Hf5BN4 (Cmcm) by ML-DFT-r2SCAN → ρ(300 K) 28.9 uOhm cm
In0.5Ga0.5As0.9375Sb0.0625/Ge on Ge(001) by ML-HSE06 with spin–orbit coupling (remark: this method failed a lab check) → barrier height for holes going from In$_{0.5}$Ga$_{0.5}$As$_{0.9375}$Sb$_{0.0625}$ to Ge -0.24 eV
C15H11AgBr3N5O3 (P-1) by ML-r2SCAN+rVV10 → electron effective mass 5.8 m₀
BaYSnO4F (P21/c) by ML-DFT-HSE06 → estimated bandgap energy 4.80 eV
YMgAlS$_4$(011) surface (Imma), from the bulk band edges by ML-DFT-HSE06 → ionisation energy 5.50 eV
CoSi$_2$(111)/1L WSSe (Se side down) junction by ML-r2SCAN+rVV10 → work of adhesion W$_{adh}$ for rigid separation 0.37 J m-2
amorphous La$_{0.6}$Y$_{0.4}$O$_{1.5}$ by ML-r2SCAN+rVV10 (remark: a learned potential made the glass) → E 86 GPa
amorphous silicon magnesium oxynitride (Mg/(Si+Mg) = 0.13, N/(N+O) = 0.51) by ML-r2SCAN+rVV10 (remark: a learned potential made the glass) → E 161 GPa
Sr2MgZn2 (C2/m) by ML-DFT-r2SCAN → shear modulus G 11.0 GPa
Ba$_2$MgSe$_3$O$_{12}$ (C2/c) by ML-DFT-r2SCAN → estimated bandgap energy 4.35 eV
tetragonal FeF$_2$(110)/cubic Ge(110) by ML-r2SCAN+rVV10 with HSE06 band edges → barrier height for holes going from FeF$_2$ to Ge -1.70 eV
fcc copper, dilute Y solute by ML-DFT-r2SCAN → E$_{sol}$ relative to the pure solute element 1.07 eV
BaSn(ScO$_3$)$_2$ (R$\bar{3}$) by ML-r2SCANh → static dielectric constant κ 12.7
film of AgMg(110) on Mg$_2$SiO$_4$(100) by ML-r2SCAN+rVV10 (remark: this method failed a lab check) → work of separation (WoS) 1.02 J m-2
CsRb$_3$Ni$_2$Pd$_4$Se$_8$ (R$\bar{3}$m) by ML-r2SCAN+rVV10 → effective mass of a hole (m*$_h$) 2.98 m₀
Ni(001) on MgWO4(010) (wolframite structure) by ML-r2SCAN+rVV10 with HSE06 band edges → n-type Schottky barrier 0.74 eV